Properties predicted by machine learning for possibly hypothetical materials (not simulated directly).

crystal & symmetry & case & theory & remark & result \\
\hline
Sc2CuSnIr2Ru5 & Amm2 & (011) surface & ML-r2SCAN meta-GGA & - & surface energy γ 2.09 J m⁻² \\
NdCoSi & I41md & (100) surface & ML-RPBE & - & energy of carbon adsorption with the revised Perdew–Burke–Ernzerhof (RPBE) functional 1.85 eV \\
Ni$_{9}$Sc$_{3}$Ge$_{4}$S$_{2}$ & P$\bar{3}$1m, trigonal & - & ML-r2SCAN meta-GGA & - & Drude plasma frequency 2.83 eV \\
Ba$_{3}$MgTe$_{4}$(100) surface & P$\bar{4}$3m, cubic & - & ML-r2SCAN+rVV10 & - & surface energy γ 0.40 J m⁻² \\
ordered Sr$_{0.625}$Ba$_{0.375}$TiO$_{3}$ & Pmm2, orthorhombic & - & ML-r2SCAN meta-GGA & - & bulk modulus B$_{0}$ 142 GPa \\
PdSn on an AlN(10$\bar{1}$0) substrate & - & - & ML-r2SCAN with HSE06 band edges & this method failed a lab check & Φ$_{Bn}$ 3.02 eV \\
single-layer α-In$_{2}$Se$_{3}$ (tetrahedral In down)/Ir(100) interface & - & - & ML-r2SCAN+rVV10 & - & energy per unit area to separate the interface into unrelaxed slabs 2.89 J m⁻² \\
MnPtSbO6 & Pc & - & ML-HSE06 hybrid DFT & - & estimated electronic band gap 1.54 eV \\
P4/mmm Ba2Nb5O9(001) on I41/amd Mg2NF(001), fit 2 & - & - & ML-r2SCAN+rVV10 & this method failed a lab check & W$_{sep}$ 1.90 J m⁻² \\
Mn$_{6}$C$_{5}$As$_{2}$ & P$\bar{3}$m1, trigonal & - & ML-r2SCAN meta-GGA & - & shear modulus μ 63 GPa \\
ordered Mg$_{0.9375}$Zn$_{0.0625}$S & Im$\bar{3}$m, cubic & - & ML-r2SCANh & - & estimated electronic band gap 3.67 eV \\
CdCu$_{2}$GeTe$_{2}$S$_{2}$ & Fmm2, orthorhombic & N$_{\mathrm{Te}}$ & ML-r2SCAN+rVV10 with HSE06 band edges & further charges may be stable & (0/-1) acceptor level above the valence band 0.03 eV \\
TaTiDy$_{3}$ & P$\bar{3}$1m, trigonal & - & ML-r2SCAN meta-GGA & - & Drude plasma frequency 2.10 eV \\
Hg2CaSnTe4 & I-42m & (001) surface, from the bulk band edges & ML-r2SCAN+rVV10 & - & VBM depth below vacuum 5.16 eV \\
Sn$_{2}$Pd$_{3}$S$_{2}$(0001) surface & R$\bar{3}$m, rhombohedral & - & ML-r2SCAN meta-GGA & - & work function 4.85 eV \\
cubic AlP(110) covered by rhombohedral TiNb$_{3}$O$_{6}$(10$\bar{1}$1) & - & - & ML-r2SCAN+rVV10 with HSE06 band edges & - & VBO (TiNb$_{3}$O$_{6}$ − AlP) 0.15 eV \\
HgCa$_{3}$O$_{4}$(021) surface & Pmmn, orthorhombic & - & ML-r2SCAN meta-GGA & - & VBM depth below vacuum 4.21 eV \\
Hf6Ti12Si9Ge4As5 & Cmcm & (010) surface & an ML model of the study of adsorption in HSE06 (starting from r2SCAN's structures) & - & ΔE_S* (HSE06) -0.78 eV \\
glassy silicon-tellurium (29 at.% Si and 71 at.% Te) & - & - & ML-r2SCAN+D3 & a learned potential made the glass & ΔE$_{form}$ 0.02 eV/atom \\
C$_{12}$H$_{19}$I$_{3}$O$_{3}$Si$_{2}$ & P1, triclinic & - & ML-r2SCAN+rVV10 & - & electron effective mass m* 6.3 m₀ \\
Ba$_{x}$Pb$_{1-x}$TiO$_{3}$ (x = 0.5)/BaTiO$_{3}$ heterostructure, pseudomorphic on GdScO$_{3}$(001) & - & - & an ML model of a dielectric-dependent hybrid + SOC & this method failed a lab check & VBO (Ba$_{0.5}$Pb$_{0.5}$TiO$_{3}$ − BaTiO$_{3}$) 0.60 eV \\
In31AsO48 & R3 & In vacancy & an ML model of the study of a defect (r2SCAN, against HSE06's band edges, with one trapped carrier's self-interaction removed) & further charges may be stable & E$_{form}$ (mid-gap Fermi level, growth conditions favoring the defect) 3.48 eV \\
ordered Al$_{0.75}$In$_{0.25}$As$_{0.875}$P$_{0.125}$ & Pmm2, orthorhombic & - & ML-r2SCAN meta-GGA & - & electronic part of the relative permittivity at the r²SCAN level 8.8 \\
RuY$_{6}$Br$_{10}$ & P$\bar{1}$, triclinic & - & ML-HSE06 hybrid DFT & - & estimated electronic band gap 0.65 eV \\
Ga$_{4}$MnZnSe$_{8}$ & P$\bar{4}$, tetragonal & absolute temperature 300 K & ML-r2SCAN+rVV10 & - & κ$_{lat}$ without phonon-isotope scattering 7.0 W/m-K \\
PbHf$_{4}$B$_{7}$(10$\bar{1}$0) surface & P$\bar{6}$m2, hexagonal & - & ML-r2SCAN meta-GGA & - & surface energy γ 2.34 J m⁻² \\
BaCd2As2 & P-3m1 & Sc on Ba's site & an ML model of the study of a defect (r2SCAN, against HSE06's band edges) & further charges may be stable & E$_{form}$ (mid-gap Fermi level, growth conditions favoring the defect) 0.88 eV \\
ordered Cd$_{0.5}$Zn$_{0.5}$Te & Cm, monoclinic & Li$_{\mathrm{Zn}}$, in the growth limit that most favours this defect & ML-r2SCAN+rVV10 with HSE06 band edges & further charges may be stable & defect formation energy with E$_{F}$ halfway between the VBM and CBM -0.09 eV \\
Cd$_{2}$KBr$_{5}$ & Fmm2, orthorhombic & - & ML-r2SCAN+rVV10 & without LO-TO splitting & top zone-centre optical mode 204 cm^-1 \\
BiY$_{3}$O$_{6}$ & R$\bar{3}$, rhombohedral & - & ML-r2SCAN meta-GGA & - & formation enthalpy -3.15 eV/atom \\
AlSbO$_{4}$ (aluminium antimonate) & I4$_{1}$md, tetragonal & Al$_{\mathrm{Sb}}$ & ML-r2SCAN with HSE06 band edges & further charges may be stable & (+1/0) donor level above the valence band 0.38 eV \\
ZrW$_{2}$ on an AlGaSb$_{2}$(001) substrate & - & - & ML-r2SCAN meta-GGA & - & interface energy E$_{int}$ 0.56 J m⁻² \\